Task: estimate the ML-HSE06 result for the (001) surface of YDy3S6 (P21/m) (from the bulk band edges) (remark: 4f levels left out).
Answer: E$_{vac}$ − E$_{VBM}$ 5.56 eV